The following values are all machine-learning estimates of the named functional's results, rather than calculations or measurements. Some random noise has been added.

For a defect pair of a lanthanum-on-zinc substitution and a gold-on-zinc substitution (LaZn–AuZn) in zincblende zinc sulfide, the estimated HSE06 hybrid DFT binding energy (positive if they attract) (between neutral defects) is about 3.54 eV.
Note that the estimated HSE06 hybrid DFT binding energy of the complex for neutral defects (positive means attraction) for the Hfᵢ-Sb_Si complex in zincblende SiGe (ordered alloy structure) is 0.74 eV.
With the estimated HSE06 hybrid DFT functional, the binding energy (positive if they attract) (between neutral defects) for the Ca_Si–W_i pair in Si works out to 2.6 eV.
Estimated r2SCAN meta-GGA interface segregation energy (lowest-energy interface site minus semiconductor bulk site) for Sc at an interstitial site at the interface of silicon(001) with an overlayer of Hf2La2O7 (remark: an idealized interface; a learned potential made the glass): -2.6 eV.
Based on estimated r2SCAN meta-GGA, the segregation energy (minimum dopant energy over interface sites minus its energy within the semiconductor) for B occupying one Si site in the interfacial region of Ti3Rh5/SiGe(110) (remark: an idealized interface) is estimated at about -0.2 eV.
In this work, the pair binding energy (neutral defects, energy released on pairing) for Mg on Si's site next to interstitial N in zinc-blende SiGe (F-43m, an ordered alloy) at the estimated HSE06 hybrid DFT level is 1.4 eV.
For the Pd_i defect held at a monovacancy with three Se substituted in its first shell in silicon-I (remark: all defects neutral), the binding energy of the added interstitial expected from estimated HSE06 hybrid DFT is 1.8 eV.
Next is an oxygen interstitial paired with a cobalt interstitial in Ge, where estimated HSE06 hybrid DFT puts the binding energy of the complex (positive means attraction) for neutral pair from neutral constituents at 0.8 eV.
